Machine-learning estimates, not calculations

We ran surrogate r²SCAN+rVV10 on zirconium(10-10) [P6_3/mmc] with a tungsten carbide (11-20) [P-6m2] overlayer and found that its work of separation is 5.7 J/m². We ran surrogate r²SCAN+rVV10 on V3S(110) [I-42m] with an iron palladium (101) [P4/mmm] overlayer and found that its work of separation is 3.2 J/m². When dititanium carbide (111) [Fd-3m] with a tungsten(111) [Im-3m] overlayer is calculated with surrogate r²SCAN+rVV10, the work of separation is 4.6 J/m². We ran surrogate r²SCAN+rVV10 on V3Ge(110) [Pm-3n] with an YPd3(110) [Pm-3m] overlayer and found that its work of separation is 4.4 J/m². When BaAg5(11-21) [P6/mmm] with a NdZn(100) [Pm-3m] overlayer is calculated with surrogate r²SCAN+rVV10, the work of separation is 1.9 J/m². When Ge2ON2(110) [Cmc2_1] with an aluminum(111) [Fm-3m] overlayer is calculated with surrogate r²SCAN+rVV10 (remark: this method failed a lab check: work of separation), the work of separation is 2.1 J/m². We ran surrogate r²SCAN+rVV10 on strontium pyroniobate (010) [Cmc2_1] with a copper dialuminide (101) [I4/mcm] overlayer (remark: this method failed a lab check: work of separation) and found that its work of separation is 1.4 J/m². When Fd-3m HfMo2(110) on P-6m2 TaN(11-20) is calculated with surrogate r²SCAN+rVV10, the work of separation is 4.6 J/m². When aluminum nitride (10-10) [P6_3mc] with a RbErO2(0001) [R-3m] overlayer is calculated with surrogate r²SCAN+rVV10, the work of separation is 0.4 J/m². When titanium digermanide (010) [Fddd] with a silver(111) [Fm-3m] overlayer is calculated with surrogate r²SCAN+rVV10, the work of separation is 2 J/m². We ran surrogate r²SCAN+rVV10 on magnesium aluminate (100) [Fd-3m] with a SrHg(110) [Pm-3m] overlayer (remark: this method failed a lab check: work of separation) and found that its work of separation is 1.8 J/m². We ran surrogate r²SCAN+rVV10 on Im-3m Na(111) on I4/mcm Nb5Ge3(101) and found that its work of separation is 1.3 J/m². We ran surrogate r²SCAN+rVV10 on niobium arsenide (101) [I4_1md] with a scandium monogermanide (001) [Cmcm] overlayer and found that its work of separation is 2.3 J/m². When VRh3(111) [Pm-3m] with a zirconium digermanide (010) [Cmcm] overlayer is calculated with surrogate r²SCAN+rVV10, the work of separation is 3.9 J/m². We ran surrogate r²SCAN+rVV10 on P4/mmm MnAl(001) on Cmcm LaRh(111) and found that its work of separation is 2.6 J/m². When Ti3Se4(11-20) [P6_3/m] with an iridium monosilicide (011) [Pnma] overlayer is calculated with surrogate r²SCAN+rVV10, the work of separation is 1 J/m². When P4/nmm LaCuOS(101) on R-3m CaGa2As2(10-14) is calculated with surrogate r²SCAN+rVV10, the work of separation is 1.3 J/m². When Pm-3m YbHg(111) on Im-3m W(110) is calculated with surrogate r²SCAN+rVV10, the work of separation is 2.6 J/m². We ran surrogate r²SCAN+rVV10 on the zirconium carbide (110)/titanium aluminide (101) interface (remark: this method has passed no lab check, and failed one on pairs that react) and found that its work of separation is 3.9 J/m². When magnesium orthosilicate (100) [Pnma] with a zirconium(10-11) [P6_3/mmc] overlayer is calculated with surrogate r²SCAN+rVV10 (remark: this method failed a lab check: work of separation), the work of separation is 1.4 J/m². When zirconia(100) [Pca2_1] with a zirconium disilicide (010) [Cmcm] overlayer is calculated with surrogate r²SCAN+rVV10 (remark: this method failed a lab check: work of separation), the work of separation is 2.5 J/m². When tricalcium tungstate (001) [P2_1/c] with a zirconium(0001) [P6_3/mmc] overlayer is calculated with surrogate r²SCAN+rVV10 (remark: this method failed a lab check: work of separation), the work of separation is 2.3 J/m². We ran surrogate r²SCAN+rVV10 on Ba2ZnN2(110) [I4/mmm] with a copper gallium diselenide (103) [I-42d] overlayer and found that its work of separation is 1 J/m². We ran surrogate r²SCAN+rVV10 on iron(100) [Im-3m] with a dihafnium silicide (001) [I4/mcm] overlayer and found that its work of separation is 5.1 J/m². When Pnma PtSi(100) on R-3m NaInSe2(01-12) is calculated with surrogate r²SCAN+rVV10 (remark: this method failed a lab check: work of separation), the work of separation is 1 J/m². We ran surrogate r²SCAN+rVV10 on I4mm Pb2ZrTiO6(110) [perovskite (100)] on Pnma CsPbBr3(010) and found that its work of separation is 0.9 J/m². When yttrium dodecaboride (110) [Fm-3m] with a Cu3Au(110) [Pm-3m] overlayer is calculated with surrogate r²SCAN+rVV10, the work of separation is 3.2 J/m². We ran surrogate r²SCAN+rVV10 on P4/mmm NbIr(101) on I4/m Ta4N5(001) and found that its work of separation is 3.2 J/m². When scandium dodecaboride (110) [Fm-3m] with a NdHg(110) [Pm-3m] overlayer is calculated with surrogate r²SCAN+rVV10, the work of separation is 3.2 J/m². We ran surrogate r²SCAN+rVV10 on trimolybdenum silicide (100) [Pm-3n] with a molybdenum dioxide (100) [P4_2/mnm] overlayer and found that its work of separation is 3.1 J/m². When ruthenium aluminide (110) [Pm-3m] with a titanium disilicide (010) [Fddd] overlayer is calculated with surrogate r²SCAN+rVV10, the work of separation is 3.8 J/m². When zirconium(0001) [P6_3/mmc] with a holmium(10-10) [P6_3/mmc] overlayer is calculated with surrogate r²SCAN+rVV10, the work of separation is 2.8 J/m².